The (1 1 1) facet of orthorhombic SnBaO2 (Pbcm, No. 57) (from the bulk band edges) was studied in ML-r2SCAN+rVV10, where its ionisation energy equals 4.07 eV. The (0001) facet of hexagonal NbNaS2 (P63/mmc, No. 194) (from the bulk band edges) was studied in ML-r2SCAN meta-GGA, where its ionisation energy equals 1.83 eV. Within ML-HSE06 hybrid DFT, the (1 1 0) facet of orthorhombic Ag3PTe4 (Pmn21, No. 31) (from the bulk band edges) is found to have an ionisation energy of 5.14 eV. The (4 0 -1) facet of monoclinic Pb2Li3NaO6 (C2/m, No. 12) (from the bulk band edges) was studied in ML-r2SCAN meta-GGA, where its ionisation energy equals 6.24 eV. The (2 1 -1) facet of monoclinic Al2Zn2S5 (C2, No. 5) (from the bulk band edges) was studied in ML-HSE06 hybrid DFT, where its ionisation energy equals 7.28 eV. The (1 0 0) facet of orthorhombic UCuKTe3 (Pmma, No. 51) (from the bulk band edges) was studied in ML-r2SCAN meta-GGA, where its ionisation energy equals 4.18 eV. The (01-12) facet of rhombohedral YCa2SbO6 (R-3, No. 148) (from the bulk band edges) was studied in ML-HSE06 hybrid DFT, where its ionisation energy equals 6.03 eV. The (2 0 -1) facet of monoclinic Sr6Te5S (C2/m, No. 12) (from the bulk band edges) was studied in ML-HSE06 hybrid DFT, where its ionisation energy equals 4.85 eV. Within ML-r2SCAN+rVV10, the (1 0 0) facet of orthorhombic ZnFr2S2 (Ibam, No. 72) (from the bulk band edges) is found to have an ionisation energy of 3.27 eV. The (2-1-11) surface of Ni2PdF6 (P-31m) (from the bulk band edges) was studied in ML-r2SCAN+U, where its ionisation energy equals 7.56 eV. The (0 1 0) facet of monoclinic Ag4InZn2Sc3F20 (Cc, No. 9) (from the bulk band edges) was studied in ML-HSE06 hybrid DFT, where its ionisation energy equals 7.87 eV. The (1 0 1) facet of monoclinic Au2SiSe3 (P21/c, No. 14) (from the bulk band edges) was studied in ML-r2SCAN+rVV10, where its ionisation energy equals 5.81 eV. The (0 1 0) facet of monoclinic silver antimony disulfide (C2/c, No. 15) (from the bulk band edges) was studied in ML-r2SCAN+rVV10, where its ionisation energy equals 5.53 eV. Within ML-HSE06 hybrid DFT, the (1 1 1) facet of orthorhombic dicalcium germanate (Pbam, No. 55) (from the bulk band edges) is found to have an ionisation energy of 5.82 eV. The (1 1 1) facet of orthorhombic AlGa4LuLa2O12 (Ibca, No. 73) (from the bulk band edges) was studied in ML-HSE06 hybrid DFT, where its ionisation energy equals 7.17 eV. The (010) surface of Ca3IrO6 (P21/c) (from the bulk band edges) was studied in ML-r2SCAN meta-GGA, where its ionisation energy equals 5.80 eV. The (01-11) surface of KMg2ScS4 (P-3m1) (from the bulk band edges) was studied in ML-r2SCAN meta-GGA, where its ionisation energy equals 5.00 eV. The (0 0 1) facet of monoclinic TcTe2O6 (P21, No. 4) (from the bulk band edges) was studied in ML-HSE06 hybrid DFT, where its ionisation energy equals 6.55 eV. The (3 0 1) facet of orthorhombic MnCaOSe (Pnma, No. 62) (from the bulk band edges) was studied in ML-HSE06 hybrid DFT, where its ionisation energy equals 5.41 eV. The (0 1 -1) facet of triclinic H15C10N17O3 (P-1, No. 2) (from the bulk band edges) was studied in ML-r2SCAN+rVV10, where its ionisation energy equals 6.41 eV. Within ML-r2SCAN meta-GGA, the (0 1 0) facet of monoclinic InSeO3F (P21/m, No. 11) (from the bulk band edges) is found to have an ionisation energy of 7.96 eV. The (100) surface of SrLaFeO4 (P4/nmm) (from the bulk band edges) was studied in ML-HSE06 hybrid DFT, where its ionisation energy equals 4.90 eV. Within ML-r2SCAN meta-GGA, the (20-1) surface of Mg2Ti3O8 (C2/m) (from the bulk band edges) is found to have an ionisation energy of 7.37 eV. The (10-12) facet of hexagonal indium monoantimonide (P63mc, No. 186) (from the bulk band edges) was studied in ML-HSE06 hybrid DFT, where its ionisation energy equals 4.73 eV. The (001) surface of RbCdGeAs2 (P-1) (from the bulk band edges) was studied in ML-r2SCAN+rVV10, where its ionisation energy equals 2.39 eV. Within ML-HSE06 hybrid DFT, the (0 1 0) facet of monoclinic WLu2O6 (P2/c, No. 13) (from the bulk band edges) is found to have an ionisation energy of 8.49 eV. The (1 0 -1) facet of monoclinic K3BS3 (C2/c, No. 15) (from the bulk band edges) was studied in ML-HSE06 hybrid DFT, where its ionisation energy equals 4.32 eV. Within ML-r2SCAN+rVV10, the (0001) facet of rhombohedral SmCsSe2 (R-3m, No. 166) (from the bulk band edges) (remark: 4f levels left out) is found to have an ionisation energy of 1.89 eV. Within ML-r2SCAN meta-GGA, the (1 0 1) facet of orthorhombic GaTlFr2F6 (P212121, No. 19) (from the bulk band edges) is found to have an ionisation energy of 6.02 eV. The (10-13) facet of hexagonal HgTi7Na14K3F48 (P63/mmc, No. 194) (from the bulk band edges) was studied in ML-HSE06 hybrid DFT, where its ionisation energy equals 9.19 eV. Within ML-HSE06 hybrid DFT, the (0 0 1) facet of monoclinic In2ScAcBa4Se8 (P2/m, No. 10) (from the bulk band edges) is found to have an ionisation energy of 3.51 eV. Within ML-HSE06 hybrid DFT, the (0 1 0) facet of monoclinic NbGaSr2O6 (P21/c, No. 14) (from the bulk band edges) is found to have an ionisation energy of 7.73 eV.